| Crystal | Space group | System | Method | Remark | Result |
|---|---|---|---|---|---|
| Ca$_2$Pd$_3$Sb$_2$ | R3m, rhombohedral | - | ML-DFT (r2SCAN) | - | G 27 GPa |
| wurtzite-stannite Cu$_2$HgSiSe$_4$ | - | $\mathrm{Mg_{Cu}}$ center | ML-hybrid DFT (HSE06) | further charges may be stable | (+/0) level relative to the valence band maximum 1.0 eV |
| NaY$_3$HgO$_6$ | R$\bar{3}$c, rhombohedral | - | ML-DFT (r2SCAN) | - | G 49 GPa |
| Pb (111)/fluorite-type SrF$_2$ (110) stack | - | - | ML-r²SCAN+rVV10 | this method failed a lab check | work of interfacial separation per unit area 0.3 J m⁻² |
| LiMgRuIrSi$_2$ | P222$_1$, orthorhombic | - | ML-DFT (r2SCAN) | - | estimated bandgap energy 0.0 eV |
| Cs2Ni2Bi4O13 | P63/mmc | (10-14) surface | ML-DFT (r2SCAN) | - | ionization potential 5.5 eV |
| InCoBi$_2$ | P4/mmm, tetragonal | (111) face | an ML model of the study of adsorption in HSE06 (starting from r²SCAN's structures) | - | E$_{ad}$ of H using HSE06 0.0 eV |
| InAs/Zn0.125Cd0.1875Mg0.6875Se on Zn0.375Cd0.625Se(001) | - | - | ML-HSE06 with spin–orbit coupling | this method failed a lab check | conduction band offset (Zn$_{0.125}$Cd$_{0.1875}$Mg$_{0.6875}$Se relative to InAs) 1.0 eV |